silver chromium tin sulfide AgCrSnS<sub>3</sub> (Cmcm) / ML-r2SCAN meta-GGA (remark: without LO-TO splitting) / highest optical phonon frequency at Γ 358 cm-1
a-As<sub>0.17</sub>Te<sub>0.14</sub>Se<sub>0.69</sub> / ML-r2SCAN with HSE06's shift (remark: a learned potential made the glass; this method failed a lab check) / predicted Tauc bandgap E<sub>g</sub> 1.17 eV
thorium osmium phosphide ThOs<sub>4</sub>P<sub>12</sub> (Im-3) / ML-r2SCAN meta-GGA / low-frequency dielectric constant 38.7
R-3 CaPtF6(01-12) on P-3m1 HfS2(0001) / ML-r2SCAN+rVV10 with HSE06 band edges / E<sub>v</sub>(film) - E<sub>v</sub>(substrate) -2.37 eV